{"formula": "LaAgCuF₆", "sg": "P4₂nm", "xc": "ML-DFT (r2SCAN)", "dE_g/dP [meV/GPa]": -36}
{"formula": "In₃Zn₃Al₂", "sg": "P6̄2m", "xc": "ML-DFT (r2SCAN)", "lowest bulk plasmon energy [eV]": 12.5}
{"formula": "SmScRu₂Si₂", "sg": "P4/nmm", "xc": "ML-DFT (r2SCAN)", "elastic modulus [GPa]": 155}
{"formula": "Ba₇Ca₂Ta₇Sn₇O₄₂", "sg": "C2", "xc": "ML-DFT (r2SCAN)", "visible transmittance T_vis at a film thickness of 10 nm [%]": 94}
{"formula": "CuZn₃S₄", "sg": "Pmn2₁", "xc": "ML-vdW-DF-cx", "net spin moment [μB per atom]": 0.000}
{"formula": "Y₂TiO₅", "sg": "Pnma", "xc": "ML-DFT (r2SCAN)", "vibrational free energy F_vib at T = 600 K [meV per atom]": -41}
{"formula": "C₁₃H₁₈O₃", "sg": "P2₁", "xc": "ML-r²SCAN+rVV10", "single-crystal elastic constant C13 [GPa]": 8}
{"formula": "Mn₁₄Al₇V₂GeO₃₂", "sg": "C2", "xc": "ML-r²SCAN+U", "paramagnetic Curie–Weiss temperature [K]": -213}
{"formula": "AgZn(GeO₃)(OH)", "sg": "C2", "xc": "ML-DFT (r2SCAN)", "mh* (∥ c) [m_e]": 3.7}
{"formula": "Pm-3m ZrRu(110) on I-42d CuGaSe2(110)", "xc": "ML-r²SCAN+rVV10", "interfacial dipole shift [eV]": -0.11}
{"formula": "Zr₂GeTeS₈", "sg": "Ima2", "xc": "ML-r²SCAN+rVV10", "single-crystal elastic constant C66 [GPa]": 19.4}
{"formula": "La₄SbAs₂Se", "sg": "P2/m", "xc": "ML-r²SCAN+rVV10", "reflectance at 650 nm [%]": 31.1}
{"formula": "Y₂SnSi₂", "sg": "P4/mbm", "xc": "ML-DFT (r2SCAN)", "imaginary part of the interband dielectric function at 3 eV": 15.6}
{"formula": "Fr2KBr3", "sg": "P-3m1", "xc": "ML-r²SCAN+rVV10 and r²SCAN", "effective LO phonon energy ħω_LO [meV]": 14.4}
{"formula": "ZrTaLa₂", "sg": "P4/mmm", "xc": "ML-DFT (r2SCAN)", "lowest bulk plasmon energy [eV]": 11.7}
{"formula": "Sm₂IrCo₃", "sg": "P6/mmm", "xc": "ML-DFT (r2SCAN)", "elastic modulus [GPa]": 101}